Values estimated by a neural network for possibly hypothetical materials (not simulated directly)

Q: What does ML-r2SCAN give for a dilute Zr solute in Au in Fm-3m?
A: The solution energy relative to the elemental solute is -1.84 eV.

Q: What does ML-HSE06 give for Cr3Hf2WO16 in P-1, #2?
A: The estimated VBM–CBM gap is 3.61 eV.

Q: What does ML-r2SCAN+rVV10 give for C14H16CdF2O6As in C2/c, #15?
A: The CBM effective mass is 6.3 m_0.

Q: What does ML-r2SCAN give for the Cu3AuIn(103) surface in Imma, #74?
A: The electron work function is 4.53 eV.

Task: estimate the ML-r2SCAN result for amorphous silicon aluminum scandium oxide (Al/(Si+Al+Sc) = 0.34, Sc/(Si+Al+Sc) = 0.13) (remark: a learned potential made the glass).
Answer: formation energy per atom (ΔEf) -3.06 eV atom⁻¹

Q: What does ML-r2SCAN+rVV10 with HSE06 band edges give for a Tl(0001) coating on HfO2(100) (polar orthorhombic hafnia structure)?
A: The n-type barrier height is 1.46 eV.

Q: What does ML-r2SCAN+rVV10 with HSE06 band edges give for Pa-3 RuTe2(100) on R-3m BaSiF6(10-10)?
A: The valence band offset of RuTe2 with respect to BaSiF6 is 4.97 eV.

Q: What does an ML model of an optimally tuned hybrid with spin-orbit coupling give for DyPS4 in P21/c, #14 (remark: 4f levels left out)?
A: The estimated VBM–CBM gap is 3.82 eV.

Task: estimate the ML-r2SCAN result for the Ca5Ti2N6(22-1) surface in C2/c, #15.
Answer: E_vac − E_VBM 2.79 eV

Task: estimate the ML-PBEsol result for NaSr2 in P4/nmm, #129.
Answer: ρ(300 K) 16.4 uOhm cm

Task: estimate the ML-r2SCAN+rVV10 result for CsK3ZnSb2 in P63/mmc, #194.
Answer: CBM effective mass 0.266 m_0

Task: estimate the ML-r2SCAN result for the Ca4YSe5(001) surface in I4/mmm, #139.
Answer: electron work function 2.26 eV

Q: What does ML-r2SCAN+rVV10 give for R-3m Pt3Te4(0001) on Fm-3m SrO(100) (remark: this method failed a lab check)?
A: The work of separation W_sep is 0.44 J/m^2.

Q: What does ML-r2SCAN+rVV10 give for Be4SnGe3As5P3 in I-4?
A: The formation enthalpy is -0.26 eV atom⁻¹.

Task: estimate the ML-HSE06 result for the (010) surface of GeSnO4 in Cmmm (from the bulk band edges).
Answer: E_vac − E_VBM 9.00 eV

Task: estimate the ML-r2SCAN+rVV10 result for CaAu2GeS4 in I222.
Answer: effective hole mass 0.57 m_0